Estimates, from a fitted model

# ML-estimated thermal conductivity [W/(m K)]; ML-estimated compression modulus [gigapascals]
Hg₀.₉Zn₀.₁Te 0.94 44.1
Sr2LiCu3O6 [Fmmm] 3.14 90
NaYSe2 3.12 40.9
Bi₂Ge₂K₂O₁₁W 1.05 60
As₃Ni [No. 204] 16.1 109
LiO₂Tl 3.91 96
Cr₃NdP₇ 3.82 123
CoPdSe₂ 16.9 103